Estimates, from a fitted model

Columns: ML-estimated fundamental band gap [electron-volts]; ML-estimated heat conductivity [W/mK]; ML-estimated static dielectric constant; ML-estimated compression modulus [GPa]
AgEu$_3$O$_6$: 1.7 2.81 16.2 128
HfTa$_{2.1}$P$_{0.9}$O$_6$: 1.4 2.75 35.0 177
Hf$_{0.76}$Zr$_{0.24}$S$_3$: 2.0 3.84 10.5 45.0
CuIn$_{0.84}$Ga$_{0.16}$Se$_2$: 1.1 3.44 11.9 57
CuIn$_{0.95}$Al$_{0.05}$Te$_2$: 1.0 3.42 12.2 43.2
Ge$_{0.19}$Sn$_{0.81}$S (Pnma): 1.3 0.95 27.9 35.5
CuAl$_{0.12}$Ga$_{0.88}$Te$_2$: 1.4 4.47 11.7 52
RbCdAl0.24B2.76O6: 4.1 2.07 6.0 45.5
Cs2Sn0.96In0.04Br5.97 (Fm-3m): 2.9 0.57 6.9 10.8
BO$_{12}$Rb$_8$ScSn$_3$: 3.6 1.05 9.5 50
Na$_8$O$_6$Pt: 2.1 2.71 8.7 60
BaCu$_{0.8}$Ag$_{1.2}$GeSe$_4$: 1.8 0.474 11.8 41.4
Mg12Ge17(B4O29)2 (P-4): 5.6 3.75 8.0 125
Lu3TaS7: 1.6 0.96 19.6 76
ZrS$_{0.55}$Se$_{1.45}$: 1.2 5.3 34.2 36.6
Ba2PrInTe5 (Cmc21): 1.4 0.56 16.6 32.1